Estimates, from a fitted model

For each compound: ML-estimated work function [eV]; ML-estimated compression modulus [GPa]; ML-estimated formation energy [eV per atom]
Mn6Si | 4.30 120 -0.18
CuPSe2 (space group Pnma) | 5.15 46 -0.16
La0.7Er0.3B6.09 (space group Pm-3m, no. 221) | 2.92 170 -0.51
Mg2RbZn11 | 3.67 58 -0.11
GdMgB2W | 3.47 130 -0.36
Pd0.99Pt0.01 | 5.37 190 -0.02
Cr2Mo3O12 | 5.59 57 -2.07
BrITe | 5.03 14 -0.21
Sr5Ta1.8Nb2.2O15 | 3.49 130 -3.27
Ga2Cu2Se5 | 5.12 59 -0.55
ClO | 5.51 6.7 -0.15
BaFe2La2P4 | 2.82 70 -1.19
Ca3HI2NS | 4.05 31 -1.57
O8Sb3Sc2 | 4.88 56 -2.45
SnH5CN2O3 | 4.98 21 -0.78
GeO3 | 6.25 35 -1.12
SbCrSO6 | 5.53 49 -1.71
CsZr8 | 2.28 51 -0.04
NiS1.95O0.05 | 4.92 90 -0.43
AlAsS2 | 5.38 33 -0.87
LaH6CNCl3 | 4.67 21 -0.99
F4SiZr2 | 4.21 80 -2.99
Sb0.04P0.96 | 4.59 26 -0.01
Cr3GdOs | 3.85 130 -0.09